Surrogate-model predictions

Q: What does estimated r2SCAN+rVV10 give for B (101̄1) (R3̄m)/BaSe₃ (100) (P4̄2₁m)?
A: The work of separation is 1.97 J/m².

Q: What does estimated r2SCAN+rVV10 give for Fm-3m ZrO2(111) on Pnma GeS(100)?
A: The work of separation is 0.41 J/m².

Q: What does estimated r2SCAN+rVV10 give for In (101) (I4/mmm)/Ca₃WO₆ (001) (P2₁/c) (remark: this method failed a lab check: work of separation)?
A: The work of separation is 0.88 J/m².

Q: What does estimated r2SCAN+rVV10 give for Pm-3m ScPt3(111) on P-6m2 MoC(10-10)?
A: The work of separation is 4.09 J/m².

Task: estimate the estimated r2SCAN+rVV10 result for P63/mmc Co(0001) on I41/amd ThCl4(100) (remark: this method failed a lab check: work of separation).
Answer: work of separation 0.3 J/m²

Task: estimate the estimated r2SCAN+rVV10 result for MnIr (101) (P4/mmm)/InPS₄ (100) (I4̄) (remark: this method failed a lab check: work of separation).
Answer: work of separation 1.58 J/m²

Task: estimate the estimated r2SCAN+rVV10 result for Cr (100) (Im3̄m)/IrO₂ (110) (P4₂/mnm).
Answer: work of separation 4.23 J/m²

Task: estimate the estimated r2SCAN+rVV10 result for CoAl (110) in contact with anti-CdI2-type Ta₂C (011̄2) (remark: this method has passed no lab check, and failed one on pairs that react).
Answer: work of separation 3.57 J/m²

Task: estimate the estimated r2SCAN+rVV10 result for ZrIr₃ (110) (Pm3̄m)/Ta₅B₆ (010) (Cmmm).
Answer: work of separation 5.96 J/m²

Task: estimate the estimated r2SCAN+rVV10 result for Gd₃GaO₆ (110) (Cmc2₁)/YBO₃ (100) (Cmcm).
Answer: work of separation 1.65 J/m²

Task: estimate the estimated r2SCAN+rVV10 result for Ta₂N (0001) (P3̄1m)/GaN (0001)B (P6₃mc) (remark: this method failed a lab check: work of separation).
Answer: work of separation 4.41 J/m²

Task: estimate the estimated r2SCAN+rVV10 result for TcP₃ (100) (Pnma)/InNbO₄ (010) (P2/c).
Answer: work of separation 1.23 J/m²

Task: estimate the estimated r2SCAN+rVV10 result for Y₅Ge₃ (101̄0) (P6₃/mcm)/SrZnO₂ (001) (Pnma) (remark: this method failed a lab check: work of separation).
Answer: work of separation 2 J/m²

Q: What does estimated r2SCAN+rVV10 give for Pnma TiB(001) on Fd-3m LaNi2(111)?
A: The work of separation is 2.96 J/m².

Task: estimate the estimated r2SCAN+rVV10 result for P4/mbm Nb3B2(100) on P63/mmc InGaO3(10-10) (remark: this method failed a lab check: work of separation).
Answer: work of separation 2.83 J/m²

Task: estimate the estimated r2SCAN+rVV10 result for Ta₂N (0001) (P3̄1m)/SnS (100) (Pnma) (remark: this method failed a lab check: work of separation).
Answer: work of separation 2.39 J/m²